According to ML-DFT (r2SCAN), TiVTa4 (space group C2/m) has a plasma energy ħω_p of 4.15 eV.

According to ML-DFT (r2SCAN), AlGeBi3Pd17 (space group No. 217) has a plasma energy ħω_p of 2.60 eV.

According to ML-DFT (r2SCAN), NbWNi (space group No. 131) has a plasma energy ħω_p of 3.37 eV.

At the ML-DFT (r2SCAN) level, ordered Hf0.75Zr0.25Ni (space group No. 44) shows a plasma energy ħω_p of 3.38 eV.

At the ML-DFT (r2SCAN) level, Sr2Co2Ge2C (space group No. 2) shows a plasma energy ħω_p of 2.32 eV.

At the ML-DFT (r2SCAN) level, Y15Zn3Fe12Ni2S4 (space group No. 87) shows an unscreened plasma frequency ωp from the r²SCAN functional of 1.60 eV.

According to ML-r²SCAN+rVV10, from the Fermi surface, Ba2Cu5Se7 (space group No. 26) has an average Drude plasma frequency of 1.82 eV.

According to ML-DFT (r2SCAN), MnCo2Pt12Au (space group No. 6) has a plasma energy ħω_p of 4.45 eV.

At the ML-DFT (r2SCAN) level, La16Nb18Sn4Pd15Pt5 (space group No. 71) shows a plasma energy ħω_p of 2.06 eV.

According to ML-DFT (r2SCAN), Y2RuIrGe2 (space group No. 115) has a plasma energy ħω_p of 3.39 eV.

According to ML-DFT (r2SCAN), BaCu2SnGe (space group No. 225) has a plasma energy ħω_p of 5.55 eV.

At the ML-DFT (r2SCAN) level, HfTi2Ga4 (space group No. 139) shows a plasma energy ħω_p of 3.47 eV.

According to ML-DFT (r2SCAN), Mg2ReC2 (space group No. 62) has a plasma energy ħω_p of 2.88 eV.

At the ML-DFT (r2SCAN) level, Ca3ZnO (space group No. 74) shows a plasma energy ħω_p of 3.16 eV.

At the ML-DFT (r2SCAN) level, ScZrFe (space group No. 12) shows a plasma energy ħω_p of 2.25 eV.

At the ML-DFT (r2SCAN) level, V8Cr2Ir (space group No. 1) shows a plasma energy ħω_p of 4.23 eV.